# Surrogate-model predictions for materials that may not exist (not first-principles results)

We ran ML-r2SCAN+rVV10 on paired Se-on-S and S-on-Se antisites in ordered SiSe0.25S0.75 (P-1, No. 2) (charge: 0) and found that its antisite pair formation energy (nearby sites) is -0.12 eV. We ran ML-r2SCAN+rVV10 on amorphous Si72Mg15Ti13 oxide (remark: a learned potential made the glass) and found that its formation energy per atom (E_form) is -2.99 eV/atom. When amorphous Ga0.12Si0.17S0.71 is calculated with ML-r2SCAN+D3 (remark: a learned potential made the glass), the predicted band gap excluding tail states is 2.31 eV. We ran ML-DFT (r2SCAN) on Ba2NiGa7 (P-4m2, No. 115) and found that its ωp is 4.08 eV. We ran ML-r2SCAN on a learned potential's paths on Sn hopping between interstitial positions in Cu4Sn9Ge8Au4 (P-43m, No. 215) (path: the easiest) and found that its E_mig is 0.45 eV. When Ir(111) deposited on fluorite-structured CaF2(110) is calculated with ML-r2SCAN+rVV10 (remark: this method failed a lab check), the work of separation W_sep is 0.56 J/m^2. We ran ML-hybrid DFT (HSE06) on Pt4H8AgFN8 (P6_3/m, No. 176) and found that its predicted VBM–CBM gap is 2.11 eV. When the NaInS2(10-14) [R-3m]/Ge(100) [Fd-3m] heterojunction is calculated with ML-r2SCAN+rVV10 with HSE06 band edges, the ΔEv (NaInS2 relative to Ge) is -2.49 eV. We ran ML-r2SCAN with HSE06's shift on amorphous Si84Ni16 oxynitride with 59% N (remark: a learned potential made the glass; this method failed a lab check) and found that its predicted Tauc band gap is 3.98 eV. When the ScSeBr(021) surface (Cmme, No. 67) is calculated with ML-r2SCAN+D4, the surface energy γ is 0.28 J/m^2. When MoSSe monolayer (S side down)/Au(110) is calculated with ML-r2SCAN+rVV10 with HSE06 band edges (remark: this method failed a lab check), the electron Schottky barrier is 0.38 eV. We ran ML-r2SCAN, without spin-orbit coupling, over all directions on Sr2Er3Sb5Br2O13 (P-1) and found that its electron band mass is 0.93 m_0.